Machine-learning estimates, not calculations

P63/mmc Mg(0001) on Pmmn TaNi3(001)
functional: ML-predicted r²SCAN+rVV10
work of separation: 2.91 J/m²

I4/mcm CuAl2(211) on Cmcm TiSi2(001)
functional: ML-predicted r²SCAN+rVV10
work of separation: 2.41 J/m²

F-43m InP(110) on P63mc CuI(11-20)
functional: ML-predicted r²SCAN+rVV10
work of separation: 0.41 J/m²

monoclinic Cu$_2$SnS$_3$(010)/orthorhombic BaSiN$_2$(010) junction
functional: ML-predicted r²SCAN+rVV10
work of separation: 0.72 J/m²

Ir(111) on top of LiTaO$_3$(11$\bar{2}$0)
functional: ML-predicted r²SCAN+rVV10
remark: this method failed a lab check: a work of adhesion's change between two substrates
work of separation: 1.37 J/m²

Pm-3n Mo3Ge(100) on Fm-3m PbF2(111)
functional: ML-predicted r²SCAN+rVV10
remark: this method failed a lab check: work of separation
work of separation: 1.31 J/m²

fcc Au(111)/hexagonal SrCuAs(0001) junction
functional: ML-predicted r²SCAN+rVV10
remark: this method failed a lab check: work of separation
work of separation: 1.35 J/m²

B2 TbMg(100)/Ruddlesden-Popper Ca$_3$Ti$_2$O$_7$(100) junction
functional: ML-predicted r²SCAN+rVV10
remark: this method failed a lab check: work of separation
work of separation: 2.15 J/m²

L12 VIr$_3$(110)/trigonal SiO$_2$(10$\bar{1}$0) junction
functional: ML-predicted r²SCAN+rVV10
remark: this method failed a lab check: work of separation
work of separation: 3.12 J/m²

rhombohedral HgIn(11$\bar{2}$0)/orthorhombic CaCl$_2$(110) junction
functional: ML-predicted r²SCAN+rVV10
remark: this method failed a lab check: work of separation
work of separation: 0.33 J/m²

tetragonal WSi$_2$(001)/cubic LaMg(100) junction
functional: ML-predicted r²SCAN+rVV10
work of separation: 3.12 J/m²

cubic Laves phase YNi$_2$(100)/triclinic CaGe$_2$O$_5$(10$\bar{1}$) junction
functional: ML-predicted r²SCAN+rVV10
remark: this method failed a lab check: work of separation
work of separation: 2.88 J/m²

C2/m Gd3BiO3(001) on Fdd2 Au2O3(100)
functional: ML-predicted r²SCAN+rVV10
work of separation: 4.52 J/m²

fcc Au(100)/cubic BeS(110) junction
functional: ML-predicted r²SCAN+rVV10
remark: this method failed a lab check: work of separation
work of separation: 0.75 J/m²

tetragonal TaP(103)/orthorhombic Pd$_3$B(001) junction
functional: ML-predicted r²SCAN+rVV10
work of separation: 2.56 J/m²

antifluorite Ir$_2$P(100)/CaCu5-type ThIr$_5$(0001) junction
functional: ML-predicted r²SCAN+rVV10
work of separation: 5.25 J/m²

Ba(110) on top of LaGaO$_3$(010)
functional: ML-predicted r²SCAN+rVV10
remark: this method failed a lab check: a work of adhesion's change between two substrates
work of separation: 2.93 J/m²

tetragonal MnPd(110)/hexagonal WC(10$\bar{1}$0) junction
functional: ML-predicted r²SCAN+rVV10
work of separation: 3.49 J/m²

Im-3m Ir3Ge7(110) on Pn-3m Cu2O(110)
functional: ML-predicted r²SCAN+rVV10
remark: this method failed a lab check: work of separation
work of separation: 2.22 J/m²

tetragonal TiSb$_2$(101)/rhombohedral SrCN$_2$(01$\bar{1}$2) junction
functional: ML-predicted r²SCAN+rVV10
remark: this method failed a lab check: work of separation
work of separation: 0.69 J/m²

monoclinic CuAl(001)/tetragonal BaTiO$_3$(100) junction
functional: ML-predicted r²SCAN+rVV10
remark: this method failed a lab check: work of separation
work of separation: 2.37 J/m²

rhombohedral PdCoO$_2$(0001)/hexagonal Nd$_2$O$_3$(0001) junction
functional: ML-predicted r²SCAN+rVV10
remark: this method failed a lab check: work of separation
work of separation: 2.52 J/m²

Fm-3m PtSn2(111) on P42/mnm RuO2(101)
functional: ML-predicted r²SCAN+rVV10
work of separation: 1.27 J/m²

C15 PrMg$_2$(100)/body-centered tetragonal In(101) junction
functional: ML-predicted r²SCAN+rVV10
work of separation: 1.89 J/m²